A fitted model's guesses (not calculations):

Formula	Symmetry	Case	Method	Remark	Result
interface between Tl3Mg and a-ZrO2	-	-	ML-r²SCAN	a learned potential made the glass; this method failed a lab check	effective workfunction Φ_eff 3.7 eV
palladium	Fm-3m	dilute-limit Pt incorporation	ML-r²SCAN	-	solution energy relative to the elemental solute -0.1 eV
β-Ga1.5Al0.5O3/β-Al0.5In0.25Ga1.25O3 heterojunction, pseudomorphic on β-AlGaO3(−201)	-	-	an ML model of a dielectric-dependent hybrid + spin-orbit coupling	this method failed a lab check	conduction-band offset (second layer minus the first layer) -0.1 eV
Mg3FeSe4 (100)	Pmc21	-	an ML model of the study of adsorption in HSE06+D4 (starting from r2SCAN's structures)	-	E_ads(H) from HSE06+D4 0.9 eV
SrBiNbO5	Pbca	-	ML-r2SCAN+U	-	shear elastic modulus 34 GPa
CsTaO3/LaGaO3 on K0.5Na0.5Ta0.5Nb0.5O3(001)	-	-	an ML model of a dielectric-dependent hybrid + spin-orbit coupling	this method failed a lab check	valence-band offset (first layer minus the second layer) -0.1 eV
half-Heusler LiInSi	-	-	ML-r²SCAN	-	estimated Eg 0.4 eV
ZrIn2Mg	Fm-3m	-	ML-r²SCAN	-	formation enthalpy -0.3 eV/atom